Approximate values: calculated results with some random noise added.

The work of separation W_sep for Ga(010)/HfC(110), according to approximate r²SCAN+rVV10, is 4.00 J/m^2.
Q: What is the approximate r²SCAN+rVV10 work of separation W_sep for F-43m SiC(111)B on R-3m Ba3Nb2O8(0001)? A: about 1.76 J/m^2.
The approximate DFT-HSE06 result for the barrier to long-range migration in three dimensions of interstitial S (S_{i}) diffusion in gallium monophosphide (GaP) (net charge 0) is 1.4 eV.
[approximate DFT-r2SCAN] The single-vacancy formation energy for diffusion of Mo-site Ta via Mo vacancies in molybdenum (Mo) is about 3.19 eV.
In the case of N on O's site next to Y on Zr's site in HfZrO4 (Pc, an ordered alloy), the lowest energy found at a separation of 4.03 Å relative to the nearest-neighbor pair (charge state -2) from approximate DFT-r2SCAN is 0.08 eV.
Within approximate HSE06 + SOC, the conduction band discontinuity ΔE_c (positive if higher in GaAs0.4375P0.5625) for the interface of AlAsP (P content 81.25%) with GaAsP (P content 56.25%), strained to GaP (001) comes to 0.83 eV.
The approximate DFT-HSE06 value of the energy to transfer the dopant from the In0.5Ga0.5P interior to the interface for B substituting for Ga or In at the In0.5Ga0.5P/GaAs(001) interface (incorporated dose: 1.56x10^14 at/cm2) is -0.1 eV.
Checked the approximate DFT-r2SCAN site energy when replacing germanium in the interior of Si0.75Ge0.25, with the main interface site taken as zero for substitutional In on Ge or Si sites at the Si0.75Ge0.25/Si(110) interface (incorporated dose: 1.19x10^14 at/cm2) (remark: the alloy is an ordered stand-in) and got about -0.01 eV.
System: substitutional C on Ge or Si sites at the Si0.5Ge0.5/Si(001) interface (incorporated dose: 1.69x10^14 at/cm2) (remark: the alloy is an ordered stand-in); functional: approximate DFT-r2SCAN; E(impurity at interface) − E(impurity in bulk Si): -0.1 eV.
If approximate PBE0 is used for Hf on Al's site next to interstitial O in alpha-Al2O3 (R-3c) (remark: the host may rearrange around Hf_Al–O_i(-2)), the resulting (2-/-) charge transition level above the VBM is 7.96 eV.
For a nearest-neighbor F_{O}–Fe_{Ga} pair in monoclinic gallium sesquioxide, the pair binding energy for (F_{O}-Fe_{Ga})⁺ from F_{O}⁺ + Fe_{Ga}⁰ (isolated defects minus complex) expected from approximate DFT-r2SCAN is 0.10 eV.
At the approximate DFT-HSE06 level, the (+/2+) charge transition level above the VBM for a nearest-neighbor Al_{Ti}–Nb_{Ti} pair in rutile titanium(IV) oxide (P42/mnm, #136) (remark: sensitive to the host's soft mode) is about 0.22 eV.
Entry for diffusion of Ti-site W via Ti vacancies in anatase titanium(IV) oxide (doubly negative): approximate DFT-HSE06 max. E_TS over solute jumps = about 2.6 eV.
The approximate DFT-HSE06 pair binding energy for neutral defects (isolated defects minus complex) for a nearest-neighbor Mg_{Hf}–Ti_{Hf} pair in monoclinic hafnium(IV) oxide (P21/c, #14) is 0.5 eV.
Approximate HSE06 + SOC | the interface of In0.875Al0.125As0.3125P0.6875 with InAlAs (In content 43.75%), strained to In0.375Al0.625As (001) | valence band discontinuity ΔE_v (positive if higher in In0.875Al0.125As0.3125P0.6875) | about 0.08 eV
With exchange and correlation described by approximate DFT-HSE06, the energy to transfer the dopant from the GaP interior to the interface for an interstitial fluorine impurity at the film-substrate interface of GaP on Si(001) (incorporated dose: 1.69x10^14 at/cm2) is -0.67 eV.
